Mg5CrS6 in C2/m was studied in ML-r2SCAN, where its elastic stiffness C33 equals 147 GPa.
triclinic Sc₂GeMoC in P1̄ was studied in ML-r2SCAN, where its elastic stiffness C33 equals 256 GPa.
Within ML-r2SCAN, monoclinic W₅Cu₁₆Ga₇V₃ in Pm is found to have an elastic stiffness C33 of 275 GPa.
Within ML-r²SCAN+rVV10, Ni3P2O8 in P-3m1 is found to have an elastic stiffness C33 of 206 GPa.
Within ML-r2SCAN, orthorhombic K₂PbCuN₆O₁₂ in Fmmm is found to have an elastic stiffness C33 of 60 GPa.
Within ML-r2SCAN, Bi2MnInO in P4mm is found to have an elastic stiffness C33 of 49 GPa.
trigonal Am₃La₃Se₂O₄ in P3̄m1 was studied in ML-r²SCAN+rVV10, where its elastic stiffness C33 equals 130 GPa.
tetragonal CuCoAl₆Y₂ in I4/mmm was studied in ML-r2SCAN, where its elastic stiffness C33 equals 170 GPa.
Within ML-r2SCAN, YInReMoRh10 in P1 is found to have an elastic stiffness C33 of 362 GPa.
Within ML-r2SCAN, monoclinic In₃Pu₉Na₂Cs₄O₃₆ in Cm is found to have an elastic stiffness C33 of 104 GPa.
Within ML-r2SCAN, tetragonal ZnAlPd₆ in P4/mmm is found to have an elastic stiffness C33 of 200 GPa.
Within ML-r2SCAN, tetragonal Y₂NiP₃Ga₄ in P4̄m2 is found to have an elastic stiffness C33 of 153 GPa.
monoclinic AuPt₃Ir₈Nb₄ in P2₁/m was studied in ML-r2SCAN, where its elastic stiffness C33 equals 470 GPa.
orthorhombic In₂NiBa in Cmcm was studied in ML-r2SCAN, where its elastic stiffness C33 equals 72 GPa.
Within ML-r²SCAN+rVV10, orthorhombic SnNa₃N₂ in Pmmn is found to have an elastic stiffness C33 of 74 GPa.
Within ML-r2SCAN, SrMg2PdAg2 in P-3m1 is found to have an elastic stiffness C33 of 62 GPa.